Surrogate-model predictions

Pmn21 WTe2(001) on P63/mmc NbSe2(0001); ML-estimated r2SCAN+rVV10; interfacial work of separation: 0.39 J m-2
Pnma ScAlO3(110) on R-3c TeO3(0001); ML-estimated r2SCAN+rVV10; interfacial work of separation: 2.31 J m-2
film of D8m W5Si3(100) on hexagonal Ru(10-11); ML-estimated r2SCAN+rVV10; interfacial work of separation: 3.81 J m-2
film of tetragonal Sn(110) on spinel MgSc2S4(110); ML-estimated r2SCAN+rVV10 (remark: this method failed a lab check: work of separation); interfacial work of separation: 0.71 J m-2
film of tetragonal Co2B(101) on MgCu2-type YNi2(100); ML-estimated r2SCAN+rVV10; interfacial work of separation: 3.94 J m-2
film of cubic TiRu(100) on trigonal Ti2O(01-11); ML-estimated r2SCAN+rVV10; interfacial work of separation: 4.32 J m-2
film of cubic NiAl(110) on hexagonal Nb4AlC3(0001); ML-estimated r2SCAN+rVV10; interfacial work of separation: 4.13 J m-2
film of tetragonal BaTe2(112) on wurtzite CuI(10-10); ML-estimated r2SCAN+rVV10; interfacial work of separation: 0.63 J m-2
Ga(010) on TiO2-ended BaTiO3(001) (cubic perovskite structure); ML-estimated r2SCAN+rVV10 (remark: this method failed a lab check: a work of adhesion's change between two substrates); interfacial work of separation: 1.02 J m-2
Ce(111) in contact with TaC(110); ML-estimated r2SCAN+rVV10 (remark: this method has passed no lab check, and failed one on pairs that react); interfacial work of separation: 4.55 J m-2
film of trigonal AlPO4(10-10) on orthorhombic FeSe2(010); ML-estimated r2SCAN+rVV10; interfacial work of separation: 0.68 J m-2
film of half-Heusler HoNiSb(110) on tetragonal KAgO(101); ML-estimated r2SCAN+rVV10; interfacial work of separation: 1 J m-2
film of hexagonal YSi2(11-20) on orthorhombic Ru2Si(100); ML-estimated r2SCAN+rVV10; interfacial work of separation: 4.67 J m-2
film of α-Co2Si(001) on ferroelectric orthorhombic HfO2(110); ML-estimated r2SCAN+rVV10 (remark: this method failed a lab check: work of separation); interfacial work of separation: 2.38 J m-2
Ir(111) in contact with TiSi-terminated Ti5Si3(0001); ML-estimated r2SCAN+rVV10 (remark: this method has passed no lab check, and failed one on pairs that react); interfacial work of separation: 5.19 J m-2
film of MgCu2-type HfMo2(100) on cubic YPt3(100); ML-estimated r2SCAN+rVV10; interfacial work of separation: 5.69 J m-2